Machine-learning estimates for materials that may not exist (not calculations).

ML-r2SCAN+U run on Au1 Ge2 S5 Zr1 in Pc (remark: without LO-TO splitting) finished: highest-frequency Γ mode without LO–TO splitting = 385 cm^-1
ML-r²SCAN run on F-terminated diamond (110)–ZrAs interface finished: interfacial energy = -4.04 J/m²
ML-r2SCAN+rVV10 run on Mo (110)/Co-terminated CoSi (111) (FeSi type) interface (remark: this method failed a lab check) finished: work of interfacial separation per unit area = 4.50 J/m²
ML-optB86b-vdW run on Cl1 I1 Na1 Te2 Tl1 in P21/m finished: predicted bandgap energy = 0.60 eV
ML-r²SCAN run on K2Y4Cu4Se9 in C2/m finished: electron effective mass m* = 0.64 mₑ
ML-HSE run on non-crystalline GeSbTe (atomic ratio Ge:Sb:Te = 26:21:53) (remark: a learned potential made the glass) finished: predicted band gap excluding tail states = 1.20 eV
ML-r2SCAN with HSE06 band edges run on InAlAs2 (110)–ZrMo2 interface (remark: this method failed a lab check) finished: electron injection barrier = 0.41 eV
ML-r2SCAN+rVV10 run on non-crystalline GeAsSe (atomic ratio Ge:As:Se = 15:20:65) (remark: a learned potential made the glass) finished: formation energy per atom = -0.11 eV/atom
ML-r2SCAN+rVV10 run on SnSe monolayer/ZrSiS interface finished: unrelaxed work of adhesion = 0.39 J/m²
ML-r²SCAN run on ScMgRuAu in Fmm2 finished: predicted bandgap energy = 0.00 eV
ML-r2SCAN+U+rVV10 run on Cl6 Cr1 Hg1 Rb1 in P312 finished: electron effective mass m* = 5.9 mₑ
ML-r2SCAN+rVV10 with HSE06 band edges run on P6/mmm TiB2(10-12) on I41/amd ThCl4(001) (remark: this method failed a lab check) finished: electron injection barrier = 0.68 eV
ML-r2SCAN+rVV10 with HSE06 band edges run on C2/c NdNbO4 (110)/F-43m LiZnN (110) heterojunction, lattice match 3 (remark: 4f levels left out) finished: valence band lineup (NdNbO4 measured from LiZnN) = -2.62 eV
ML-r2SCAN+U+rVV10 run on ZrTi3O8 in P21 finished: hole effective mass mp* = 3.07 mₑ
ML-HSE06 + spin-orbit coupling run on Cd0.375Mg0.625S0.125Te0.875/Cd0.6875Mg0.3125S0.25Te0.75 heterostructure on a (110) CdTe substrate (remark: this method failed a lab check) finished: conduction band lineup (Cd0.6875Mg0.3125S0.25Te0.75 measured from Cd0.375Mg0.625S0.125Te0.875) = -0.46 eV
ML-r2SCAN+rVV10 run on non-crystalline Nb–Ta–Sn–O (12.2 at.% Nb, 8.9 at.% Ta, 8.6 at.% Sn and 70.2 at.% O) (remark: a learned potential made the glass) finished: mass density = 5.86 g/cm³
ML-r²SCAN run on HfO2 covered by SbPt, with 4.5 O/nm² at the interface (remark: a learned potential made the glass) finished: unrelaxed W_sep = 2.08 J/m²
ML-r²SCAN run on O2 Zr1 in Cmcm, (132) surface plane finished: VBM depth below vacuum = 7.03 eV
ML-r²SCAN run on NaCoH4 in P2/m finished: compression modulus = 46.9 GPa
ML-HSE06 + spin-orbit coupling run on InGaSb (In fraction 0.1875)/In0.5Al0.125Ga0.375As heterostructure on a (001) InP substrate (remark: this method failed a lab check) finished: conduction band lineup (In0.5Al0.125Ga0.375As measured from In0.1875Ga0.8125Sb) = -0.61 eV
ML-r2SCAN+rVV10 run on Fm-3m Ca (111) deposited on P63/mmc PtSn (10-11) (remark: this method failed a lab check) finished: interface separation energy = 2.75 J/m²
ML-r2SCAN+rVV10 run on H2 S1 Tl2 in Pmm2, (012) surface plane finished: VBM depth below vacuum = 4.70 eV
ML-r²SCAN run on Au6 Ge2 Ni7 in Fd-3m, (110) surface plane finished: DFT-r2SCAN adsorption energy of atomic oxygen = 0.62 eV
ML-r²SCAN run on Ca2 N2 Sr1 in P-3m1, (10-10) surface plane, from the bulk band edges finished: VBM depth below vacuum = 2.17 eV